## tetragonal Sn$_{3}$NiO$_{4}$ (P4/m)
ML-r2SCAN+U results
lead of parallel spins over the best other order: -6 meV per magnetic atom

## rhombohedral Ca$_{2}$NiTeS$_{6}$ (R-3)
ML-r2SCAN+U+rVV10 results
lead of parallel spins over the best other order: -17 meV per magnetic atom

## Tl3Co2F7 (Cmmm)
ML-r2SCAN+U+rVV10 results
lead of parallel spins over the best other order: -43 meV per magnetic atom

## monoclinic NiRhMo$_{4}$ (P2/m)
ML-DFT-r2SCAN results
lead of parallel spins over the best other order: -1 meV per magnetic atom

## CsRbNp2I12 (Cmcm)
ML-DFT-r2SCAN results
lead of parallel spins over the best other order: -5 meV per magnetic atom

## tetragonal Mn$_{2}$RhPd (P4/mmm)
ML-DFT-r2SCAN results
lead of parallel spins over the best other order: -105 meV per magnetic atom

## monoclinic CuGa$_{3}$O$_{5}$ (P2$_{1}$/m)
ML-r2SCAN+U results
lead of parallel spins over the best other order: -7 meV per magnetic atom

## orthorhombic FeOBr (Pmn2$_{1}$)
ML-r2SCAN+U results
lead of parallel spins over the best other order: -196 meV per magnetic atom

## LaYFeBi9 (I4/mmm)
ML-DFT-r2SCAN results
lead of parallel spins over the best other order: -20 meV per magnetic atom

## monoclinic Mn$_{15}$Cd$_{5}$SiGe$_{3}$ (Pm)
ML-DFT-r2SCAN results
lead of parallel spins over the best other order: -67 meV per magnetic atom

## triclinic Ca$_{16}$Zr$_{3}$MnSi$_{7}$O$_{38}$ (P1)
ML-DFT-r2SCAN results
lead of parallel spins over the best other order: 1 meV per magnetic atom

## monoclinic NiTiO$_{2}$(TeO$_{3}$) (P2$_{1}$/c)
ML-r2SCAN+rVV10 results
lead of parallel spins over the best other order: -4 meV per magnetic atom

## monoclinic La$_{2}$TaMoO$_{6}$ (P2$_{1}$/m)
ML-r2SCAN+U results
lead of parallel spins over the best other order: -52 meV per magnetic atom

## monoclinic Mn$_{3}$W(VO$_{4}$)$_{6}$ (Cc)
ML-r2SCAN+U results
lead of parallel spins over the best other order: -2 meV per magnetic atom

## orthorhombic MnOsO$_{4}$ (P2$_{1}$2$_{1}$2)
ML-r2SCAN+U results
lead of parallel spins over the best other order: -78 meV per magnetic atom

## hexagonal Cu$_{3}$Au$_{3}$Zn (P6$_{3}$/m)
ML-DFT-r2SCAN results
lead of parallel spins over the best other order: 0 meV per magnetic atom